# Values estimated by a neural network for real and hypothetical materials

Within ML-r²SCAN with HSE06 band edges, the AuCu3/6H-SiC(000-1) metal-semiconductor junction (remark: this method failed a lab check) is found to have a φBn of 1.15 eV.
Co3NdSr (Cmc2_1) was studied in ML-DFT (r2SCAN), where its ħω_p equals 1.71 eV.
Within ML-r²SCAN with hybrid band edges, a GaN channel with a Lu2Sn2O7 dielectric (remark: a learned potential made the glass; this method failed a lab check) is found to have a conduction band offset (CBO, Lu2Sn2O7 relative to GaN) of -0.29 eV.
The (20-21) surface of Cs3Fe2H9 (P63/mmc) was studied in ML-r²SCAN+U, where its surface energy per unit area equals 0.21 J m-2.